ML estimates for real and hypothetical materials (not calculations)

We ran ML-HSE06 + spin-orbit coupling on an AlPSb (75% Sb)/Si heterostructure on a (001) GaAs substrate (remark: this method failed a lab check) and found that its Ev(AlP0.25Sb0.75) - Ev(Si) is 0.54 eV.
We ran ML-HSE06 + spin-orbit coupling on an In0.6875Al0.3125As0.125Sb0.875/InAlSb (6.25% In) heterostructure on a (001) InAs0.8125Sb0.1875 substrate (remark: this method failed a lab check) and found that its Ev(In0.6875Al0.3125As0.125Sb0.875) - Ev(In0.0625Al0.9375Sb) is 0.35 eV.
We ran ML-HSE06 + spin-orbit coupling on In0.6875Ga0.3125As/InP0.625Sb0.375 on Al0.625Ga0.375As0.4375Sb0.5625(001) (remark: this method failed a lab check) and found that its Ev(In0.6875Ga0.3125As) - Ev(InP0.625Sb0.375) is -0.35 eV.
When a MgSeTe (87.5% Te)/Al0.5Ga0.5As0.3125Sb0.6875 heterostructure on a (001) In0.375Al0.625As substrate is calculated with ML-HSE06 + spin-orbit coupling (remark: this method failed a lab check), the Ev(MgSe0.125Te0.875) - Ev(Al0.5Ga0.5As0.3125Sb0.6875) is -1.09 eV.
We ran ML-HSE06 + spin-orbit coupling on Zn0.5625Cd0.4375Se/Hg0.625Mg0.375Se on GaSb(001) (remark: this method failed a lab check) and found that its Ev(Zn0.5625Cd0.4375Se) - Ev(Hg0.625Mg0.375Se) is 0.02 eV.
We ran ML-HSE06 + spin-orbit coupling on an In0.4375Ga0.5625As0.5Sb0.5/HgMgSe (12.5% Hg) heterostructure on a (001) InP0.625Sb0.375 substrate (remark: this method failed a lab check) and found that its Ev(In0.4375Ga0.5625As0.5Sb0.5) - Ev(Hg0.125Mg0.875Se) is 1.68 eV.
When GaN/In0.125Al0.625Ga0.25N on Al0.375Ga0.625N(0001) is calculated with ML-HSE06 + spin-orbit coupling (remark: this method failed a lab check), the Ev(GaN) - Ev(In0.125Al0.625Ga0.25N) is 0.29 eV.
We ran ML-HSE06 + spin-orbit coupling on an AlGaAs (56.25% Al)/AlSb heterostructure on a (001) In0.3125Ga0.6875Sb substrate (remark: this method failed a lab check) and found that its Ev(Al0.5625Ga0.4375As) - Ev(AlSb) is -0.01 eV.
We ran ML-HSE06 + spin-orbit coupling on an Al0.6875Ga0.3125As0.5P0.5/Al0.9375Ga0.0625As0.5Sb0.5 heterostructure on a (110) GaP substrate (remark: this method failed a lab check) and found that its Ev(Al0.6875Ga0.3125As0.5P0.5) - Ev(Al0.9375Ga0.0625As0.5Sb0.5) is -0.99 eV.
When a SiGe (50% Ge)/Si0.625Ge0.3125Sn0.0625 heterostructure on a (001) Si0.5Ge0.5 substrate is calculated with ML-HSE06 + spin-orbit coupling (remark: this method failed a lab check), the Ev(Si0.5Ge0.5) - Ev(Si0.625Ge0.3125Sn0.0625) is -0.02 eV.
We ran ML-HSE06 + spin-orbit coupling on a HgZnS (31.25% Hg)/AlGaAs (12.5% Al) heterostructure on a (001) GaAs substrate (remark: this method failed a lab check) and found that its Ev(Hg0.3125Zn0.6875S) - Ev(Al0.125Ga0.875As) is -1.02 eV.
We ran ML-HSE06 + spin-orbit coupling on CdSe/Hg0.125Cd0.875S0.6875Se0.3125 on ZnTe(110) (remark: this method failed a lab check) and found that its Ev(CdSe) - Ev(Hg0.125Cd0.875S0.6875Se0.3125) is 0.18 eV.
We ran ML-HSE06 + spin-orbit coupling on In0.9375Ga0.0625As0.5625P0.4375/AlAs on InP(001) (remark: this method failed a lab check) and found that its Ev(In0.9375Ga0.0625As0.5625P0.4375) - Ev(AlAs) is 0.28 eV.
When an In0.3125Al0.6875As0.5625P0.4375/In0.375Al0.4375Ga0.1875P heterostructure on a (001) GaAs substrate is calculated with ML-HSE06 + spin-orbit coupling (remark: this method failed a lab check), the Ev(In0.3125Al0.6875As0.5625P0.4375) - Ev(In0.375Al0.4375Ga0.1875P) is 0.21 eV.
We ran ML-HSE06 + spin-orbit coupling on a SiGe (28.125% Ge)/SiGe (62.5% Ge) heterostructure on a (001) Ge substrate (remark: this method failed a lab check) and found that its Ev(Si0.71875Ge0.28125) - Ev(Si0.375Ge0.625) is -0.17 eV.
When a Hg0.625Cd0.375S0.125Te0.875/In0.9375Al0.0625P0.6875Sb0.3125 heterostructure on a (001) In0.3125Ga0.6875Sb substrate is calculated with ML-HSE06 + spin-orbit coupling (remark: this method failed a lab check), the Ev(Hg0.625Cd0.375S0.125Te0.875) - Ev(In0.9375Al0.0625P0.6875Sb0.3125) is 0.06 eV.